However they are worded, all statements below give machine-learned estimates of the named method's results, not calculations or measurements. Some random noise has been added.

At the estimated r2SCAN level, the relaxed work of adhesion for a layer of Ru(0001) on a substrate of litharge-type PbO(001) with 12.6 atoms/nm² of F sandwiched between them (remark: not checked against measurements) is about 0.92 J/m2.
We consider a layer of Au(001) on a substrate of baddeleyite-type HfO2(-111) with Cl impurities at 3.4e14 cm⁻² sandwiched between them (remark: not checked against measurements), for which the estimated r2SCAN relaxed adhesion energy (work per area to split the interface, minimized over which surface keeps the impurity) is 0.32 J/m2.
Note on corundum-type Al2O3(01-12) covered first with Ti impurities at 6.2e14 cm⁻² and then with Ga(010) (remark: not checked against measurements): work of separation with estimated r2SCAN is 1.20 J/m².
Evaluating the separation energy per unit area (after relaxation, impurity kept on the side that minimizes the energy) for fluorite-type CaF2(111) coated with Cr(110), with 6.9e14 atoms/cm² of C at the boundary (remark: not checked against measurements) with estimated r2SCAN gives 0.17 J/m2.
